Estimates for ideal, clean interfaces

Fm-3m Ni(110) on P21/c Co2Al9(001) by ML-predicted r2SCAN+rVV10 -> separation work 4.59 J m⁻²
orthorhombic PtSi(011)/tetragonal TaP(001) interface by ML-predicted r2SCAN+rVV10 -> separation work 4.08 J m⁻²
R-3m UO2F2(0001) on Fddd RuGa2(010) by ML-predicted r2SCAN+rVV10 -> separation work 0.63 J m⁻²
Mo-terminated Mo3Si(110) with a Sr(111) overlayer by ML-predicted r2SCAN+rVV10 (remark: this method has passed no lab check, and failed one on pairs that react) -> ideal work of separation (W_sep) 2.26 J m⁻²